Calculated results with some random noise added

At the approximate HSE06 level, C in interstitial configuration, q = +2 in wurtzite ZnO shows a long-range migration barrier (within the (0 0 1) plane) of 0.78 eV.
According to approximate HSE06, a single F atom replacing O next to the Hf vacancy in HfSiO4 (I41/amd) has a binding energy (positive if they attract) (between neutral defects) of 6.25 eV.
According to approximate HSE06, the O vacancy with F occupying one O site as its nearest neighbour in ferroelectric orthorhombic HfO2 has a pair binding energy at total charge +2 of -0.17 eV.
At the approximate HSE06 level, Ge on La's site next to interstitial O in hexagonal La2O3 (P-3m1) (remark: some electrons of Ge_La–O_i(-5) may be the host's own; the host may rearrange around Ge_La–O_i(-5)) shows a binding energy associated with Ge_La(-3) + O_i(-2) → Ge_La–O_i(-5) of 0.14 eV.